{"compound": "Hf3TeSe5", "space_group": "P31m", "method": "ML-r2SCAN+rVV10", "volume [Å³ per atom]": 26.7}
{"compound": "Ga3PSe3", "space_group": "Cmc21, no. 36", "method": "ML-r2SCAN+rVV10", "volume [Å³ per atom]": 23.3}
{"compound": "Li3Si2Bi", "space_group": "R-3m, no. 166", "method": "ML-r2SCAN+rVV10", "volume [Å³ per atom]": 19.2}
{"compound": "LaScO3", "space_group": "Fd-3m, no. 227", "method": "ML-r2SCAN+U", "volume [Å³ per atom]": 13.8}
{"compound": "Ca3Si6SnGe2O18", "space_group": "P21/c, no. 14", "method": "ML-r2SCAN", "volume [Å³ per atom]": 13.7}
{"compound": "YScIn", "space_group": "Pm-3, no. 200", "method": "ML-r2SCAN", "volume [Å³ per atom]": 26.6}
{"compound": "EuGa2IO2", "space_group": "P4/nmm", "method": "ML-r2SCAN", "volume [Å³ per atom]": 20.4}
{"compound": "La4CoNiSb4S10", "space_group": "R3m", "method": "ML-r2SCAN+rVV10", "volume [Å³ per atom]": 23.8}